Machine-learning estimates, not calculations

| Formula | Functional | Interfacial work of separation [J m-2] |
|---|---|---|
| R-3 YI3(0001) on Fd-3m C(111) | estimated r2SCAN+rVV10 | 0.5 |
| ZnPdF6(01-12)/AlN(11-20) junction | estimated r2SCAN+rVV10 | 2.69 |